Approximate values: calculated results with some random noise added.

Modelling In0.5625Al0.0625Ga0.375P/Al0.8125Ga0.1875As on Al0.125Ga0.875As(001) with approximate HSE06 with spin–orbit coupling, one finds that the hole barrier from the first layer into the second is about -0.2 eV.
Method: approximate HSE06 with spin–orbit coupling; property: hole barrier from the first layer into the second; structure: the Al$_{0.9375}$Ga$_{0.0625}$As$_{0.75}$Sb$_{0.25}$/GaAs heterojunction on a (001) GaAs substrate; value: about -0.1 eV.
Based on approximate HSE06 with spin–orbit coupling, the hole barrier from the first layer into the second for the Si$_{0.78125}$Ge$_{0.21875}$/Si$_{0.25}$Ge$_{0.75}$ heterojunction on a (001) Si$_{0.5}$Ge$_{0.5}$ substrate is estimated at -0.30 eV.
Next is the YAl$_{0.25}$In$_{0.75}$O$_3$/PbHfO$_3$ heterojunction on a (001) BaHf$_{0.5}$Ge$_{0.5}$O$_3$ substrate, where approximate dielectric-dependent hybrid with spin–orbit coupling puts the hole barrier from the first layer into the second at -0.49 eV.
The hole barrier from the first layer into the second obtained with approximate HSE06 with spin–orbit coupling for the GaP/Al$_{0.125}$Ga$_{0.875}$P heterojunction on a (001) Al$_{0.125}$Ga$_{0.875}$P substrate is -0.26 eV.
Note that the approximate HSE06 with spin–orbit coupling hole barrier from the first layer into the second for the Al$_{0.3125}$Ga$_{0.6875}$Sb/In$_{0.0625}$Al$_{0.8125}$Ga$_{0.125}$Sb heterojunction on a (001) InAs$_{0.625}$Sb$_{0.375}$ substrate is 0.32 eV.
If approximate HSE06 with spin–orbit coupling is used for Ge/AlAs0.8125P0.125Sb0.0625 on Ge(110), the resulting hole barrier from the first layer into the second is about 1.1 eV.
In the approximate HSE06 with spin–orbit coupling description of the AlAs$_{0.0625}$P$_{0.9375}$/GaP heterojunction on a (110) GaP substrate, the hole barrier from the first layer into the second is about -0.54 eV.
The hole barrier from the first layer into the second that approximate dielectric-dependent hybrid with spin–orbit coupling assigns to the Sr$_{0.5}$Pb$_{0.5}$ZrO$_3$/LaScO$_3$ heterojunction on a (001) Sr$_{0.5}$Pb$_{0.5}$ZrO$_3$ substrate is about 0.5 eV.
Going by approximate HSE06 with spin–orbit coupling, the hole barrier from the first layer into the second for the Al$_{0.1875}$Ga$_{0.8125}$As$_{0.9375}$Sb$_{0.0625}$/GaAs heterojunction on a (110) GaAs substrate should be 0.1 eV.
Question: For the In$_{0.25}$Al$_{0.75}$P/Hg$_{0.125}$Zn$_{0.5}$Cd$_{0.375}$S heterojunction on a (110) Ge substrate, what is the hole barrier from the first layer into the second in approximate HSE06 with spin–orbit coupling? Answer: 0.99 eV.
If approximate HSE06 with spin–orbit coupling is used for the InP/In$_{0.875}$Ga$_{0.125}$P heterojunction on a (001) InP substrate, the resulting hole barrier from the first layer into the second is about -0.1 eV.
In the approximate HSE06 with spin–orbit coupling description of the AlAs/AlAs$_{0.875}$Sb$_{0.125}$ heterojunction on a (110) GaAs substrate, the hole barrier from the first layer into the second is about -0.4 eV.
The approximate HSE06 with spin–orbit coupling result for the hole barrier from the first layer into the second of In0.875Al0.125P/In0.625Al0.375As0.9375P0.0625 on InP(110) is -0.39 eV.
When the In$_{0.0625}$Al$_{0.3125}$Ga$_{0.625}$N/AlN heterojunction on a (0001) AlN substrate (remark: this method failed a lab check: barrier for holes) is treated with approximate HSE06 with spin–orbit coupling, the hole barrier from the first layer into the second is about 0.9 eV.
Entry for the MgS/ZnSe heterojunction on a (110) GaAs substrate: approximate HSE06 with spin–orbit coupling hole barrier from the first layer into the second = -1.62 eV.
If you need the hole barrier from the first layer into the second for the Si$_{0.78125}$Ge$_{0.09375}$Sn$_{0.125}$/Si$_{0.625}$Ge$_{0.25}$Sn$_{0.125}$ heterojunction on a (001) Si$_{0.25}$Ge$_{0.75}$ substrate, approximate HSE06 with spin–orbit coupling gives about -0.28 eV.
The table lists the approximate HSE06 with spin–orbit coupling hole barrier from the first layer into the second for InAs0.5625Sb0.4375/Zn0.5625Cd0.4375S0.0625Te0.9375 on InAs0.5625Sb0.4375(110) (remark: a layer has next to no gap) as about 0.43 eV.
